Within ML-r²SCAN, the HfGe2/Si(111) interface, with Se segregated at the interface is found to have a γ_int of 0.55 J/m².

the ScIr2/GaAs(001) interface was studied in ML-r²SCAN, where its γ_int equals 0.41 J/m².

the NiSb/AlSb(001) interface was studied in ML-r²SCAN, where its γ_int equals 0.75 J/m².

Within ML-r²SCAN, YAg on 4H-SiC(000-1) is found to have a γ_int of 1.26 J/m².

Within ML-r²SCAN, the Lu3Si5/O-terminated diamond(111) interface is found to have a γ_int of -6.04 J/m².

Within ML-r²SCAN, the TiGe2/4H-SiC(0001) interface is found to have a γ_int of 1.65 J/m².

the Zn/AlN(000-1) interface was studied in ML-r²SCAN, where its γ_int equals 1.64 J/m².

Within ML-r²SCAN, the HfNi2Si2/AlGaN2(0001) interface is found to have a γ_int of 0.37 J/m².

the PtBi2/3C-SiC(110) interface was studied in ML-r²SCAN, where its γ_int equals 2.03 J/m².

Within ML-r²SCAN, the ZrPd3/ZnO(10-10) interface is found to have a γ_int of 0.20 J/m².

Within ML-r²SCAN, the Ta2AlC/CdS(000-1) interface is found to have a γ_int of -0.55 J/m².

Within ML-r²SCAN, the Sr/AlN(10-10) interface is found to have a γ_int of 1.43 J/m².

Within ML-r²SCAN, the V4As3/BP(001) interface is found to have a γ_int of 1.55 J/m².

Within ML-r²SCAN, the Ti3Pd5/CdZnTe2(001) interface is found to have a γ_int of 0.51 J/m².

Within ML-r²SCAN, LaC2 on AlGaSb2(001) is found to have a γ_int of -0.29 J/m².

Within ML-r²SCAN, the Ni3Sn4/Si(111) interface, with W segregated at the interface is found to have a γ_int of 0.81 J/m².